Machine-learning estimates, not calculations

[ML-HSE06 hybrid DFT] monoclinic ordered Hf0.5Zr0.5O2 in Pc, sodium substituting for hafnium paired with lutetium substituting for hafnium, long-range-ordered alloy (remark: shallow levels aren't counted): (+1/0) donor level above the valence band = 0.6 eV
[ML-predicted HSE06 hybrid DFT] gallium nitride, rhenium substituting for gallium paired with arsenic substituting for nitrogen (remark: shallow levels aren't counted): (+1/0) donor level below the conduction band = 0.69 eV
[estimated HSE06 hybrid DFT] rutile SnO2 in P42/mnm, C on O's site next to a vacancy of O (remark: shallow levels aren't counted): (+6/+4) transition level above the valence band = 0.98 eV
[ML-HSE06 hybrid DFT] 4H-silicon carbide, copper interstitial paired with silicon on the carbon site: association energy (isolated defects minus complex) for n-type limit, E_F = E_c = 0.47 eV
[estimated HSE06 hybrid DFT] indium phosphide, nitrogen substituting for phosphorus paired with iron substituting for indium: association energy (isolated defects minus complex) for (Fe_In-N_P)[-1] formed from Fe_In[-1] + N_P[0] = 0.15 eV
[estimated HSE06 hybrid DFT] CuAu-I ordered InGaAs2 in P-4m2, vacancy of In next to interstitial Fe, an ordered alloy: association energy (isolated defects minus complex) for n-type limit, E_F = E_c = 1.53 eV
[ML-HSE06 hybrid DFT] gallium arsenide, hafnium substituting for gallium paired with gallium on the arsenic site: association energy (isolated defects minus complex) for p-type limit, E_F = E_v = 0.15 eV
[estimated HSE06 hybrid DFT] YF3 in Pnma, Pd migration by the interstitial mechanism, orthorhombic, charge 0: migration barrier = 0.62 eV
[estimated r2SCAN meta-GGA] bixbyite yttrium oxide, vacancy-mediated sulfur diffusion on the oxygen sublattice, 2- charge state: migration barrier = 3.05 eV
[ML-estimated HSE06 hybrid DFT] A-type lanthanum oxide, chlorine interstitial paired with rhenium substituting for lanthanum: association energy (isolated defects minus complex) for n-type limit, E_F = E_c = 0.33 eV
[ML-HSE06 hybrid DFT] β-gallium oxide in C2/m, niobium substituting for gallium paired with carbon substituting for oxygen (remark: shallow levels aren't counted): (+6/+2) transition level above the valence band = 1.66 eV
[ML-predicted HSE06 hybrid DFT] tetragonal strontium titanate, iron substituting for titanium paired with iron substituting for titanium: association energy (isolated defects minus complex) for Fermi level at the host's own trapped hole's level = 0.1 eV